At the ML-r²SCAN+rVV10 level, amorphous 69.8ZnO-26GeO2-4.2La2O3 (mol%) (remark: a learned potential made the glass) shows a ρ of 5.35 g/cm³.
At the ML-r²SCAN+rVV10 level, amorphous 36.7Al2O3-30Ga2O3-33.3ZrO2 (mol%) (remark: a learned potential made the glass) shows a ρ of 4.40 g/cm³.
At the ML-r²SCAN+rVV10 level, amorphous 59ZnO-21TeO2-20HfO2 (mol%) (remark: a learned potential made the glass) shows a ρ of 6.51 g/cm³.
According to ML-r²SCAN+rVV10, amorphous Ge42Al33Zn15Sb10 oxide (remark: a learned potential made the glass) has a ρ of 4.35 g/cm³.
At the ML-r²SCAN+rVV10 level, amorphous 85BaO·11CaO·4ZnO (remark: a learned potential made the glass) shows a ρ of 5.32 g/cm³.
According to ML-r²SCAN+rVV10, amorphous S66Nb29Ga5 oxide (remark: a learned potential made the glass) has a ρ of 3.43 g/cm³.
At the ML-r²SCAN+rVV10 level, amorphous 37B2O3-37HfO2-26SiO2 (mol%) (remark: a learned potential made the glass) shows a ρ of 4.09 g/cm³.
At the ML-r²SCAN level, amorphous Ni64Ir26P10 (remark: a learned potential made the glass) shows a ρ of 12.85 g/cm³.
At the ML-r²SCAN level, amorphous Ni59Se41 (remark: a learned potential made the glass) shows a ρ of 6.70 g/cm³.
At the ML-r²SCAN level, amorphous Fe84B6W5Si5 (remark: a learned potential made the glass) shows a ρ of 8.21 g/cm³.
According to ML-r²SCAN, amorphous Fe26Co42P17Y15 (remark: a learned potential made the glass) has a ρ of 6.83 g/cm³.
According to ML-r²SCAN+rVV10, amorphous 37Al2O3-32.9SiO2-30.1ZrO2 (mol%) (remark: a learned potential made the glass) has a ρ of 3.51 g/cm³.
At the ML-r²SCAN+rVV10 level, amorphous 92.9HfO2-6.1BaO-1Ta2O5 (mol%) (remark: a learned potential made the glass) shows a ρ of 9.15 g/cm³.
At the ML-r²SCAN level, amorphous Cu53Al31Ta16 (remark: a learned potential made the glass) shows a ρ of 8.59 g/cm³.
At the ML-r²SCAN+rVV10 level, amorphous Al44Zr39Si11Hf6 oxide (remark: a learned potential made the glass) shows a ρ of 4.53 g/cm³.
According to ML-r²SCAN+rVV10, amorphous Si42Ag4Te45Se9 (remark: a learned potential made the glass) has a ρ of 4.34 g/cm³.